Estimated by a model fitted to DFT

We ran ML-r2SCAN+rVV10 on a LaRh$_2$(110)/WS$_2$(0001) stack (remark: this method failed a lab check: work of separation) and found that its work of separation is 1.28 J/m².
We ran ML-r2SCAN+rVV10 on a TiTe$_2$(0001)/V$_3$B$_2$(201) stack and found that its work of separation is 1.51 J/m².
We ran ML-r2SCAN+rVV10 on a Bi$_2$Te$_2$S(0001)/cubic ZrO$_2$(111) stack and found that its work of separation is 0.28 J/m².
We ran ML-r2SCAN+rVV10 on a FeAl$_3$Si$_2$(001)/Sr$_2$ZnN$_2$(001) stack (remark: this method failed a lab check: work of separation) and found that its work of separation is 1.69 J/m².
When Pm-3m ScAl3(111) on Fm-3m Ca(110) is calculated with ML-r2SCAN+rVV10, the work of separation is 1.41 J/m².
When the Zr(0001)–Ga$_2$O$_3$(100) (β-gallia type) interface is calculated with ML-r2SCAN+rVV10 (remark: this method failed a lab check: a work of adhesion's change between two substrates), the work of separation is 2.15 J/m².
When an Ag$_2$SiS$_3$(10$\bar{1}$)/MgPSe$_3$(0001) stack is calculated with ML-r2SCAN+rVV10, the work of separation is 0.24 J/m².
We ran ML-r2SCAN+rVV10 on the Sc(0001)–Ca-terminated orthorhombic perovskite-structured CaSnO$_3$(010) interface (remark: this method failed a lab check: a work of adhesion's change between two substrates) and found that its work of separation is 1.9 J/m².
We ran ML-r2SCAN+rVV10 on a Nb(110)/ThRh$_3$(110) stack and found that its work of separation is 4.97 J/m².
When a tetragonal YSi$_2$(001)/Mn$_3$Ga(001) stack is calculated with ML-r2SCAN+rVV10, the work of separation is 3.77 J/m².
We ran ML-r2SCAN+rVV10 on an YGe(010)/NbB$_2$(10$\bar{1}$1) stack and found that its work of separation is 2.69 J/m².
We ran ML-r2SCAN+rVV10 on a BaNbO$_3$(110)/CoO(100) stack (remark: this method failed a lab check: work of separation) and found that its work of separation is 1.04 J/m².
We ran ML-r2SCAN+rVV10 on the Rh(111)–N-terminated TaN(10$\bar{1}$2) (tungsten carbide type) interface (remark: this method has passed no lab check, and failed one on pairs that react) and found that its work of separation is 2.8 J/m².
We ran ML-r2SCAN+rVV10 on a Nb$_5$Se$_4$(110)/Fe(100) stack and found that its work of separation is 2.17 J/m².
When a GdSb(100)/SnO$_2$(100) stack is calculated with ML-r2SCAN+rVV10 (remark: this method failed a lab check: work of separation), the work of separation is 1.55 J/m².
We ran ML-r2SCAN+rVV10 on a Ta$_2$Te$_3$(20$\bar{1}$)/cubic C(110) stack (remark: this method failed a lab check: work of separation) and found that its work of separation is 0.42 J/m².
When a TiB(001)/Ti$_5$Si$_4$(101) stack is calculated with ML-r2SCAN+rVV10, the work of separation is 4.53 J/m².
We ran ML-r2SCAN+rVV10 on a TaB(111)/ScSb(100) stack and found that its work of separation is 2.05 J/m².
When an AuZn(111)/Zr$_5$Te$_4$(100) stack is calculated with ML-r2SCAN+rVV10, the work of separation is 1.13 J/m².
We ran ML-r2SCAN+rVV10 on a TaNi$_2$(001)/Rh$_2$P(110) stack and found that its work of separation is 3.77 J/m².
We ran ML-r2SCAN+rVV10 on P6/mmm YCu5(0001) on Pm-3m SrMg(111) and found that its work of separation is 2.09 J/m².
We ran ML-r2SCAN+rVV10 on a NbAs(103)/Nb$_3$Ge(100) stack and found that its work of separation is 2.89 J/m².
When P63/mmc Ti2GaN(10-11) on P4/nmm BiOCl(001) is calculated with ML-r2SCAN+rVV10 (remark: this method failed a lab check: work of separation), the work of separation is 0.75 J/m².
When a HoTl(111)/K$_3$Sb(0001) stack is calculated with ML-r2SCAN+rVV10 (remark: this method failed a lab check: work of separation), the work of separation is 0.77 J/m².
When a NbPd$_3$(101)/In(110) stack is calculated with ML-r2SCAN+rVV10, the work of separation is 3.1 J/m².
When Fm-3m Rh2P(100) on Pnma NiSi(001) is calculated with ML-r2SCAN+rVV10, the work of separation is 4.76 J/m².
We ran ML-r2SCAN+rVV10 on a Ta$_2$C(10$\bar{1}$0)/ZrGeO$_4$(001) stack (remark: this method failed a lab check: work of separation) and found that its work of separation is 2.85 J/m².
When a TaMoN(001)/Sc$_2$Se$_3$(001) stack is calculated with ML-r2SCAN+rVV10 (remark: this method failed a lab check: work of separation), the work of separation is 0.89 J/m².
We ran ML-r2SCAN+rVV10 on P63/mmc Ho(0001) on R-3m NaScO2(10-14) (remark: this method failed a lab check: work of separation) and found that its work of separation is 1.21 J/m².
We ran ML-r2SCAN+rVV10 on a ScB$_{12}$(111)/In(101) stack and found that its work of separation is 1.64 J/m².
When Pnma TiSi(110) on Fm-3m Al(111) is calculated with ML-r2SCAN+rVV10, the work of separation is 2.31 J/m².
We ran ML-r2SCAN+rVV10 on I4/mcm Hf2Ge(101) on I4/mmm WSi2(001) and found that its work of separation is 3.66 J/m².